Predictions of a model fitted to DFT for known or invented materials (not calculations)

According to ML-r2SCAN, quasi-harmonic to first order, SnSr2Y6O12 (P42nm) has a mean linear thermal expansion coefficient at 300 K from r2SCAN of 8.0 ppm/K.